P3NO10 (space group Cmce) | ML-r2SCAN+U | static dielectric constant ε0: 5.26
MgAs2O2F8 (space group P-1) | ML-r2SCAN and r2SCAN+rVV10 | static dielectric constant ε0: 4.52
BaVO5As (space group C2/c) | ML-r2SCAN+U and HSE06 | static dielectric constant ε0: 16.2
Ga4Ge3O12 (space group C2/m) | ML-DFT-HSE06 | static dielectric constant ε0: 11.5
barium manganese carbonate (space group P63/m) | ML-r2SCAN+U, with HSE06's ε∞ | static dielectric constant ε0: 9.9
AuSbO4 (space group Cmmm) | ML-DFT-r2SCAN | static dielectric constant ε0: 9.8
TcWTa14Ba8O48 (space group P312) | ML-r2SCAN, with HSE06's ε∞ | static dielectric constant ε0: 15.4
InRaAsO (space group P63mc) | ML-DFT-r2SCAN | static dielectric constant ε0: 14.6
SrCa3SiW2O12 (space group P-3m1) | ML-DFT-r2SCAN | static dielectric constant ε0: 30.5
Ga4Al2Mn3O12 (space group P-1) | ML-PBEsol+U | static dielectric constant ε0: 12.1
CsTeCN (space group P-1) | ML-r2SCAN and r2SCAN+rVV10 | static dielectric constant ε0: 5.69
Li2CdSiTe4 (space group I-4) | ML-r2SCAN+rVV10 | static dielectric constant ε0: 8.6
Ti3MgO7 (space group R3) | ML-r2SCANh | static dielectric constant ε0: 31.1
Bi3Hg12SbS9N3 (space group P21/c) | ML-DFT-r2SCAN | static dielectric constant ε0: 28.4
HgAg2SiSe4 (space group P-4m2) | ML-DFT-HSE06 | static dielectric constant ε0: 13.4
Rb6Ge2O7 (space group P21/c) | ML-DFT-r2SCAN | static dielectric constant ε0: 8.4